Learned estimates of DFT results

ML-r2SCAN meta-GGA gives the (110) face of gallium aluminum arsenide GaAlAs2 (No. 122) (from the bulk band edges) an ionisation energy of 5.4 eV.

ML-HSE06 hybrid DFT gives the (301) face of potassium gallium fluoride KGaF4 (No. 127) (from the bulk band edges) an ionisation energy of 10.6 eV.

ML-r2SCAN+rVV10 gives the (332) face of Si4Eu2O (No. 139) (from the bulk band edges) an ionisation energy of 3.8 eV.

ML-r2SCAN meta-GGA gives the (110) face of AgMgGe22O46 (No. 2) (from the bulk band edges) an ionisation energy of 7.5 eV.